Estimates from a network trained on simulations (not first-principles results):

SiAsSe glass (atomic ratio Si:As:Se = 7:6:87) by ML-r2SCAN+D3 (remark: a learned potential made the glass) => predicted electronic gap not counting tail states 1.7 eV
amorphous Si87Hf8Zr5 oxide by ML-r2SCAN+rVV10 (remark: a learned potential made the glass) => elastic modulus (E) 68 GPa
Se₄SnZr (R-3m), temperature: 300 by ML-r2SCAN+rVV10 => r2SCAN-BTE orientationally averaged lattice thermal conductivity at 300 K in the isotopically pure limit 6 W/m-K
Bi₄Cs₅LaS₁₀ (Cmcm), neutral vacancy on the sulfur sublattice (V_S), S-rich by ML-r2SCAN+rVV10 => E_f 2.4 eV
Ba2CaC4O8 (Cmmm) by ML-HSE06 => predicted VBM–CBM gap 4.6 eV
Ge₂₉.₃Si₄O₆₆.₇ glass by ML-r2SCAN with HSE06's shift (remark: a learned potential made the glass; this method failed a lab check) => predicted E_Tauc 5.1 eV
ordered Sr₀.₅Ca₀.₅Mg₂MoN₄ (Cc), at 300 K by ML-r²SCAN => isotopically pure κph 5 W/m-K
C₁₄H₂₃CrOMg (P-1) by ML-r2SCAN+rVV10 => mh 21 m0
TlLaMo2O8 (P-3m1) by ML-r²SCAN (remark: without LO-TO splitting) => highest phonon wavenumber at q = 0 (without LO–TO splitting) 970 cm^-1
ordered Ba₀.₇₅Sr₀.₂₅CeAs₂ (R-3m) by ML-r2SCAN+rVV10 => predicted VBM–CBM gap 0.7 eV
Al₂HgTe₄ (Pmn2₁), (0 1 0) face by ML-r²SCAN => IP 5.4 eV
ordered AgS₀.₅Se₁.₅ (P-1) by ML-r²SCAN => compression modulus 27 GPa
Mg6SnO8 (Fm-3m) by ML-HSE06 => predicted VBM–CBM gap 5.6 eV
Zr₁₄.₂Hf₁₂.₅Y₈O₆₅.₃ glass by ML-r2SCAN+rVV10 (remark: a learned potential made the glass) => energy of formation ΔEf -3.7 eV per atom
Be₂OS (I-42d), phosphorus substituting for sulfur (P_S) by ML-r2SCAN with HSE06 band edges (remark: further charges may be stable) => E(+/0) - E_VBM 1.0 eV
Hf₂Nb₂O₁₃Sn₄ (C2) by ML-r²SCAN => formation energy from the elements -2.5 eV per atom